Estimates for ideal, clean interfaces

| crystal | method | remark | result |
|---|---|---|---|
| Re(0001) on Mo-ended Mo2B(001) (CuAl2 structure) | ML-estimated r2SCAN+rVV10 | this method has passed no lab check, and failed one on pairs that react | reversible work per unit area to separate the interface into two free surfaces 5.78 J/m^2 |
| Nb5Te4(110) (I4/m)/TiSi2(010) (Cmcm) | ML-estimated r2SCAN+rVV10 | - | work per unit area to separate the interface into two free surfaces 1.84 J/m^2 |
| MoC(10-10) (P-6m2)/PdAs2(111) (Pa-3) | ML-estimated r2SCAN+rVV10 | - | work per unit area to separate the interface into two free surfaces 2.5 J/m^2 |
| PtAl(110) (P2_13)/Rb2SnCl6(110) (Fm-3m) | ML-estimated r2SCAN+rVV10 | this method failed a lab check: work of separation | work per unit area to separate the interface into two free surfaces 0.86 J/m^2 |
| GaAs(111)A (F-43m)/MgO2H2(0001) (P-3m1) | ML-estimated r2SCAN+rVV10 | - | work per unit area to separate the interface into two free surfaces 0.38 J/m^2 |
| NbIr(101) (P4/mmm)/SiO2(10-10) (P3_221) | ML-estimated r2SCAN+rVV10 | this method failed a lab check: work of separation | work per unit area to separate the interface into two free surfaces 2.78 J/m^2 |
| CoGe(001) (C2/m)/CdBr2(0001) (P6_3mc) | ML-estimated r2SCAN+rVV10 | this method failed a lab check: work of separation | work per unit area to separate the interface into two free surfaces 0.79 J/m^2 |
| PtSi(101) (Pnma)/BaAgSb(0001) (P6_3/mmc) | ML-estimated r2SCAN+rVV10 | this method failed a lab check: work of separation | work per unit area to separate the interface into two free surfaces 0.9 J/m^2 |
| ThSe(100) (Fm-3m)/KZnF3(110) (Pm-3m) | ML-estimated r2SCAN+rVV10 | this method failed a lab check: work of separation | work per unit area to separate the interface into two free surfaces 1.07 J/m^2 |
| InGaN2(100) (Pmc2_1) [wurtzite (11-20)]/DyCl3(001) (Cmcm) | ML-estimated r2SCAN+rVV10 | - | work per unit area to separate the interface into two free surfaces 0.54 J/m^2 |
| film of Mo(110) on PdSi(011) | ML-estimated r2SCAN+rVV10 | this method has passed no lab check, and failed one on pairs that react | reversible work per unit area to separate the interface into two free surfaces 3.78 J/m^2 |
| Fm-3m Co2MnSi(110) on P4/nmm CaHBr(001) | ML-estimated r2SCAN+rVV10 | this method failed a lab check: work of separation | work per unit area to separate the interface into two free surfaces 0.3 J/m^2 |